Values estimated by a neural network for possibly hypothetical materials (not calculations)

crystal, symmetry, case, functional, remark, result
Na5WSbSe8, C2, -, ML-r2SCAN+rVV10 shifted to the HSE06 gap, -, direct absorption onset at α = 1 μm⁻¹ 1.8 eV
Ca(100) [Fm-3m] with a TaN(100) [Fm-3m] overlayer, -, -, ML-r2SCAN+rVV10, -, work function difference (TaN minus Ca) 0.3 eV
LaCoGe, #62, -, ML-r²SCAN, -, cohesive energy per atom 4.7 eV/atom
C2H5NaO6P2Zn, P21/c, N on O's site, ML-HSE06, further charges may be stable, E_CBM - E(+1/0) 6.1 eV
Al2Hf3N4, P-3m1, -, ML-r²SCAN, -, phonon free energy Fph(298 K) 38 meV/atom
ThCo2, #194, -, ML-r²SCAN, -, absorption cross section per unit volume of a small sphere in water from 700 to 1350 nm 3.1 μm²/μm³
Sc2CrFeS5, #164, -, ML-r2SCAN+rVV10, -, E_coh (SOC) 5.1 eV/atom
NiIn24Co23O72, #149, -, ML-r²SCAN, -, magnetic moment per atom 0.01 μ_B/atom